Values estimated by a neural network for possibly hypothetical materials (not calculations)

ML-r²SCAN+rVV10 with HSE06 band edges run on LaYO3(100) [Pnma] on top of Ta3N5(110) [Cmcm] finished: VBO (LaYO3 relative to Ta3N5) = -1.7 eV
ML-r²SCAN+rVV10 with HSE06 band edges run on ScS(100) [Fm-3m]/SiC2N4(111) [Pn-3m] (remark: this method failed a lab check) finished: n-type SBH = 2.0 eV
ML-r²SCAN run on GeClF (P2_13, no. 198), (210) slab finished: ionization potential = 6.9 eV
ML-r²SCAN run on Zr3Al3Co3Si3Ge2 (P-62m, no. 189) finished: ΔEf = -0.6 eV/atom
ML-r²SCAN run on a-HfO2-TeO2 (molar ratio 76:24) (remark: a learned potential made the glass) finished: static relative permittivity = 18
ML-r²SCAN run on CsCu2TaSe4 (Ama2, no. 40), (001) slab finished: ionization potential = 3.9 eV
an ML model of a dielectric-dependent hybrid + spin-orbit coupling run on PbHfO3/LaY0.5Al0.5O3 heterojunction on a (001) La0.5Bi0.5ScO3 substrate (remark: this method failed a lab check) finished: VBO (PbHfO3 relative to LaAl0.5Y0.5O3) = 0.8 eV
ML-r²SCAN+rVV10 run on SrTe(100) [Fm-3m]/SrTiO3(100) [Pm-3m] interface (remark: this method failed a lab check) finished: work per unit area to separate the interface into two free surfaces = 0.7 J/m^2
ML-r²SCAN+rVV10 run on P14F16N2 (P2_1/c, no. 14) finished: modulus of rigidity = 6 GPa
ML-r²SCAN+rVV10 with HSE06 band edges run on Si(110) [Fd-3m] on top of HfS3(001) [P2_1/m] finished: VBO (Si relative to HfS3) = 0.8 eV
ML-r²SCAN+rVV10 run on LiTlS2 (I-42d, no. 122), (102) slab finished: surface formation energy = 0.6 J/m^2
ML-r²SCAN run on Y3Mg4ScGa4Ag4 (Cmmm, no. 65) finished: predicted band gap = 0.0 eV
ML-r²SCAN run on film of largely disordered Tl3V on a-HfSiO4 (remark: a learned potential made the glass; this method failed a lab check) finished: effective gate work function φm,eff = 4.0 eV
ML-r²SCAN with HSE06 band edges run on NiP3/CdZnTe2(001) Schottky contact (remark: this method failed a lab check) finished: n-type SBH = 0.9 eV
ML-r²SCAN+rVV10 run on a-SiO2-TiO2-Al2O3 (molar ratio 81.2:14.6:4.2) (remark: a learned potential made the glass) finished: tensile modulus = 65 GPa
ML-r²SCAN+rVV10 run on a-SiO2-Nb2O5 (molar ratio 90.7:9.3) (remark: a learned potential made the glass) finished: tensile modulus = 61 GPa
ML-r²SCAN run on Cd2Ge2AsP3 (C2, no. 5), (30-1) slab finished: surface formation energy = 0.7 J/m^2
ML-RPBE run on NiAg2Te2 (Ibam, no. 72), (010) slab finished: Ead of C using RPBE = 4.6 eV
ML-r²SCAN+rVV10 run on MgZn4Ag6Cl16 (Pmmm, no. 47) finished: electron band mass = 0.4 mₑ
ML-r²SCAN run on Sc3AgN4 (C2/m, no. 12), V_N^{0}, N-rich finished: formation energy E_f = 0.0 eV
ML-r²SCAN run on Mo (Im-3m), dilute Ti solute finished: heat of solution ΔH_sol from the pure element = -1.0 eV
ML-r²SCAN+rVV10 run on a-As43Se41Ge16 (remark: a learned potential made the glass) finished: mass density (ρ) = 4.5 g cm⁻³
an ML model of the study of a defect (r²SCAN, against HSE06's band edges, with one trapped carrier's self-interaction removed) run on ScAl2InSi4Te6S6 (I4/mcm, no. 140), Cu_In (remark: further charges may be stable) finished: formation energy of the defect with the Fermi level at mid-gap, under growth conditions that favour it = 0.9 eV
ML-r²SCAN run on Al2In7Ga7As16 (F-43m) finished: Tr(κL)/3 of the isotopically pure material at 300 K (BTE, r2SCAN functional) = 16 W/(m K)